ML-r2SCAN+rVV10 gives rhombohedral CsCaI3 (cesium calcium iodide) [R3] a m*_DOS,h of 4.9 mₑ.

ML-r2SCAN predicts that a neutral Al vacancy in cubic ordered Ga0.25Al0.75As [P-43m] (Al-rich limit) has an energy of formation with atoms fixed at their unrelaxed positions of 4.65 eV.

ML-r2SCAN predicts that hexagonal ZrOsGe [P-62m] has an Im ε_inter at ħω = 1.5 eV of 16.4.

ML-r2SCAN shifted to the HSE06 gap predicts that orthorhombic Ga2GeSe4 [Immm] has a long-wavelength Δn of 0.202.

ML-r2SCAN gives tetragonal Cu3P2 (cupric phosphide) [I4/mmm] a Young modulus of 102 GPa.

ML-r2SCAN+U predicts that monoclinic Rb3PuF7 [Cm] has a largest atom-resolved magnetic moment of 3.55 Bohr magnetons.

ML-r2SCAN+rVV10 shifted to the HSE06 gap gives PtSb2S4 [C2/m] a threshold energy for direct absorption of 10 per micrometer of 2.05 eV.

ML-r2SCAN predicts that orthorhombic GeY6Rh [Imm2] has a B/G ratio of 1.91.

ML-r2SCAN predicts that CuSe2 [Pnnm] has an Im ε_inter at ħω = 1.25 eV of 6.0.

ML-DD-RSH-CAM gives a N-for-S substitution in tetragonal AgCd2InS4 [I-42m] (remark: further charges may be stable) an acceptor level (0/−) below E_c of 1.26 eV.

ML-r2SCAN+U gives Zn7FeSi4O16 [P-1] an energy separation to the next conduction band of the same spin of 1.42 eV.

ML-r2SCAN predicts that tetragonal MnAgCu [I4/m] has a density of states at the Fermi level of 0.308 per eV per atom.